Estimated by a model fitted to DFT

Formula & Functional & Remark & Work of separation [J/m²] \\
\hline
orthorhombic PtSi(100) grown on hexagonal Ti₂GaC(0001) & ML-predicted r2SCAN+rVV10 & - & 4.5 \\
face-centered cubic Pt(100) grown on tetragonal BaCu₂O₂(001) & ML-predicted r2SCAN+rVV10 & this method failed a lab check: work of separation & 1.9 \\
interface between Na(110) and Mo₂N(001) & ML-predicted r2SCAN+rVV10 & this method has passed no lab check, and failed one on pairs that react & 1.2 \\
face-centered cubic Pt(110) grown on tetragonal Sn(100) & ML-predicted r2SCAN+rVV10 & - & 3.7 \\
cubic HoTl(100) grown on cubic LaMg(100) & ML-predicted r2SCAN+rVV10 & - & 2 \\
I4/m Hf5Te4(110) on Im-3m W(111) & ML-predicted r2SCAN+rVV10 & - & 2.1 \\
tetragonal AgAuF₄(100) grown on cubic TlBr(100) & ML-predicted r2SCAN+rVV10 & - & 0.3 \\
Pm-3m ZrRh3(111) on Pm-3m HoMg(110) & ML-predicted r2SCAN+rVV10 & - & 3.5 \\
Fm-3m PtIn2(110) on Pnma YScO3(001) & ML-predicted r2SCAN+rVV10 & this method failed a lab check: work of separation & 1.2 \\
cubic CsPbF₃(100) grown on cubic Sc₂O₃(100) & ML-predicted r2SCAN+rVV10 & - & 1.7 \\
interface between Be(0001) and ThO₂(111) & ML-predicted r2SCAN+rVV10 & this method failed a lab check: a work of adhesion's change between two substrates & 1 \\
trigonal V₆C₅(0001) grown on trigonal La₂O₃(0001) & ML-predicted r2SCAN+rVV10 & this method failed a lab check: work of separation & 1.8 \\